Surrogate-model predictions

When a CoSn(10-10)/As(0001) stack is calculated with ML-estimated r2SCAN+rVV10, the work of interfacial separation is 1.37 J/m².
When an YbHg(110)/Fe(100) stack is calculated with ML-estimated r2SCAN+rVV10, the work of interfacial separation is 2.23 J/m².
We ran ML-estimated r2SCAN+rVV10 on a ScPt(110)/monoclinic MoO2(10-1) stack and found that its work of interfacial separation is 2.81 J/m².
When Fm-3m Mg2Si(110) on Cmce KO(010) is calculated with ML-estimated r2SCAN+rVV10, the work of interfacial separation is 0.73 J/m².
When a PdCu3(100)/Pd4Se(110) stack is calculated with ML-estimated r2SCAN+rVV10, the work of interfacial separation is 3.35 J/m².
When a ZrPtGe(101)/HgCdO2(11-1) stack is calculated with ML-estimated r2SCAN+rVV10 (remark: this method failed a lab check: work of separation), the work of interfacial separation is 2.82 J/m².
We ran ML-estimated r2SCAN+rVV10 on Fm-3m Co(100) on Im-3m V(100) and found that its work of interfacial separation is 4.54 J/m².
We ran ML-estimated r2SCAN+rVV10 on a Ta5Si3(110)/Mo(110) stack and found that its work of interfacial separation is 5.27 J/m².
When Pm-3m ThRh3(110) on Fd-3m ZnAl2O4(110) is calculated with ML-estimated r2SCAN+rVV10 (remark: this method failed a lab check: work of separation), the work of interfacial separation is 2.03 J/m².
We ran ML-estimated r2SCAN+rVV10 on a Hf(10-11)/FePt(100) stack and found that its work of interfacial separation is 5.05 J/m².
We ran ML-estimated r2SCAN+rVV10 on a hexagonal Co(0001)/SiO2(110) [I-42d] stack (remark: this method failed a lab check: work of separation) and found that its work of interfacial separation is 1.77 J/m².
When a Nb2GaC(10-10)/YOF(0001) stack is calculated with ML-estimated r2SCAN+rVV10 (remark: this method failed a lab check: work of separation), the work of interfacial separation is 0.67 J/m².
We ran ML-estimated r2SCAN+rVV10 on a TiSi2(001) [Cmcm]/rhombohedral Al2O3(01-12) stack (remark: this method failed a lab check: work of separation) and found that its work of interfacial separation is 1.19 J/m².
When a Cs2Se3(110)/RbYS2(0001) stack is calculated with ML-estimated r2SCAN+rVV10, the work of interfacial separation is 0.39 J/m².
When a Hf(0001)/CuBS2(101) stack is calculated with ML-estimated r2SCAN+rVV10 (remark: this method failed a lab check: work of separation), the work of interfacial separation is 3.06 J/m².
When Fm-3m Pb(111) on R3m InSe(0001) is calculated with ML-estimated r2SCAN+rVV10 (remark: this method failed a lab check: work of separation), the work of interfacial separation is 0.37 J/m².